Machine-learning estimates (not simulated directly).

Sr4MgZnCu2Si4 (space group Pmm2) by ML-r²SCAN -> intrinsic resistivity at 300 K 42.8 μΩ·cm
Er2Ga4B2PdW2 (space group Cm) by ML-r²SCAN -> intrinsic resistivity at 300 K 52 μΩ·cm